Surrogate-model predictions

surrogate r²SCAN+rVV10 gives Fd-3m YIr2(110) on P-43m Cu3VSe4(100) (remark: this method failed a lab check: work of separation) a work of separation of 1.9 J/m².
surrogate r²SCAN+rVV10 gives a film of tetragonal ZrH2 (101) on monoclinic Ni3Sn4 (001) a work of separation of 1.9 J/m².
surrogate r²SCAN+rVV10 predicts that a film of orthorhombic CuTe (001) on B2 TiTc (100) has a work of separation of 2.1 J/m².
surrogate r²SCAN+rVV10 gives BaF2 (110) covered by Ni (111) (remark: this method failed a lab check: a work of adhesion's change between two substrates) a work of separation of 0.5 J/m².
surrogate r²SCAN+rVV10 predicts that a film of trigonal SiTe2 (10-10) on B2 TbMg (110) has a work of separation of 2 J/m².
surrogate r²SCAN+rVV10 predicts that Sr-ended SrMoO3 (001) covered by Ni (001) (remark: this method has passed no lab check, and failed one on pairs that react) has a work of separation of 1.5 J/m².
surrogate r²SCAN+rVV10 predicts that a film of cubic SrHg (100) on monoclinic Ba2Bi2O5 (100) (remark: this method failed a lab check: work of separation) has a work of separation of 1.3 J/m².
surrogate r²SCAN+rVV10 gives C2/c SrAl4O7(100) on Fm-3m SrF2(111) a work of separation of 0.8 J/m².